Zn$_{3}$Zr–amorphous ZrO$_{2}$ interface | ML-r2SCAN (remark: a learned potential made the glass) | work per unit area to separate the interface without relaxation 1.86 J/m2
Pd$_{3}$Sr–amorphous HfO$_{2}$ interface | ML-r2SCAN (remark: a learned potential made the glass) | work per unit area to separate the interface without relaxation 2.11 J/m2